A (10-10) slab of Na2Ag5CuO8 (space group P63) was studied in ML-r²SCAN, where its electron work function equals 5.30 eV.

YZrGa7C7 (space group R-3m) was studied in ML-r²SCAN (remark: without LO-TO splitting), where its highest Γ-point phonon frequency equals 741 cm^-1.

Within ML-r²SCAN, TaNb7F24 (space group I4/m) (remark: without LO-TO splitting) is found to have a highest Γ-point phonon frequency of 663 cm^-1.

Within ML-r2SCAN+rVV10 with HSE06 band edges, Fm-3m CaF2(111) on P21/c Bi2O3(010) is found to have a valence-band edge of the film above that of the substrate of -3.73 eV.

Within ML-r²SCAN, Fe52Ni38Zr10 metallic glass (remark: a learned potential made the glass; the modulus is about 15% above a fully relaxed glass's) is found to have a Young's modulus of 131 GPa.

Pnma ScAlO3(001) on F-43m SiGe(110), fit 2 was studied in ML-r2SCAN+rVV10 (remark: this method failed a lab check), where its interface separation energy equals 1.60 J m⁻².

C2/m TiO(001) on P-4m2 InGaSb2(001) [zincblende (100)] was studied in ML-r2SCAN+rVV10 with HSE06 band edges (remark: this method failed a lab check), where its n-type Schottky barrier equals 0.00 eV.

Sr6Ta8Ga15Ag3Rh (space group P3m1) was studied in ML-r²SCAN, where its unscreened plasma frequency equals 2.12 eV.

Within ML-r²SCAN, Nd4TiSn3O14 (space group R-3m) is found to have an E_form of -2.99 eV per atom.

Sr3CdB8O16 (space group P2) was studied in ML-r²SCAN (remark: without LO-TO splitting), where its highest Γ-point phonon frequency equals 1528 cm^-1.

YAu on O-terminated diamond(111) was studied in ML-r2SCAN with HSE06 band edges (remark: this method failed a lab check), where its n-type Schottky barrier equals 4.48 eV.

Pnma PtSi(100) on R-3m KHoS2(10-14) was studied in ML-r2SCAN+rVV10 with HSE06 band edges (remark: this method failed a lab check; 4f levels left out), where its n-type Schottky barrier equals 1.12 eV.

Within ML-r2SCAN+rVV10, AlO (space group P-6m2) (at a temperature of 300 K) is found to have a lattice thermal conductivity κ_pure of isotopically pure material of 67 W m⁻¹ K⁻¹.

Within ML-r2SCAN+rVV10, a tetragonal K2PdCl4(201)/tetragonal HfO2(101) stack (remark: this method failed a lab check) is found to have an interface separation energy of 0.41 J m⁻².

Within ML-r²SCAN, Sr4Mg4In4AgAs (space group Amm2) is found to have an unscreened plasma frequency of 3.05 eV.

Within an ML model of a dielectric-dependent hybrid + SOC, LaGa0.25Y0.75O3/AgNbO3 on KTaO3(001) (remark: this method failed a lab check) is found to have a valence-band edge of the first layer above that of the second layer of -0.85 eV.